1. barium scandium tungsten oxide (Ba3Sc2WO9) in P-3m1, No. 164, (20-21)-oriented surface, from the bulk band edges: ML-r2SCAN meta-GGA ionization potential 5.31 eV
2. Ra3Al2P4 in C2/c, (110) surface, from the bulk band edges: ML-HSE06 hybrid DFT ionization potential 3.30 eV
3. Ga4CdAs4S in R3m, No. 160, (11-20)-oriented surface, from the bulk band edges: ML-HSE06 hybrid DFT ionization potential 5.34 eV
4. V8Cs3FrSb4O32 in Pc, No. 7, (010)-oriented surface, from the bulk band edges: ML-r2SCAN meta-GGA ionization potential 8.11 eV
5. radium osmium fluoride (RaOsF6) in R-3m, No. 166, (10-14)-oriented surface, from the bulk band edges: ML-HSE06 hybrid DFT ionization potential 7.31 eV
6. scandium oxyorthosilicate in C2/c, No. 15, (10-1)-oriented surface, from the bulk band edges: ML-r2SCAN meta-GGA ionization potential 7.94 eV
7. CuSeO4·5H2O in P-1, No. 2, (001)-oriented surface, from the bulk band edges: ML-r2SCAN+U ionization potential 6.72 eV
8. BaS in P63mc, (10-10) surface, from the bulk band edges: ML-HSE06 hybrid DFT ionization potential 4.77 eV
9. Sc2Po3 in P21/m, No. 11, (10-2)-oriented surface, from the bulk band edges: ML-HSE06 hybrid DFT ionization potential 4.98 eV
10. Ag3ReO4Te in P212121, (120) surface, from the bulk band edges: ML-HSE06 hybrid DFT ionization potential 6.07 eV
11. zinc blende strontium telluride, (110)-oriented surface, from the bulk band edges: ML-r2SCAN meta-GGA ionization potential 5.45 eV
12. strontium palladium iridium oxide (SrPdIrO6) in P-31c, No. 163, (10-12)-oriented surface, from the bulk band edges: ML-HSE06 hybrid DFT ionization potential 7.09 eV